## crystalline NbW/a-Al2O3 interface, with 7 O/nm² at the interface
ML-r²SCAN results
remark: a learned potential made the glass
work of separation W_sep without relaxation: 1.92 J/m2

## TaIn/a-HfO2 interface
ML-r²SCAN results
remark: a learned potential made the glass
work of separation W_sep without relaxation: 0.71 J/m2

## LuTc on amorphous SiO2
ML-r²SCAN results
remark: a learned potential made the glass
work of separation W_sep without relaxation: 2.54 J/m2

## NbZn/a-SiO2 interface
ML-r²SCAN results
remark: a learned potential made the glass
work of separation W_sep without relaxation: 0.53 J/m2

## crystalline Sc3Zr/a-Al2O3 interface
ML-r²SCAN results
remark: a learned potential made the glass
work of separation W_sep without relaxation: 4.60 J/m2

## crystalline Ta3HfN4/a-ZrO2 interface, with 2 O/nm² at the interface
ML-r²SCAN results
remark: a learned potential made the glass
work of separation W_sep without relaxation: 3.38 J/m2

## AuCu on amorphous ZrO2
ML-r²SCAN results
remark: a learned potential made the glass
work of separation W_sep without relaxation: 0.87 J/m2

## crystalline ScZrN2/a-ZrO2 interface, with 7 O/nm² at the interface
ML-r²SCAN results
remark: a learned potential made the glass
work of separation W_sep without relaxation: 3.92 J/m2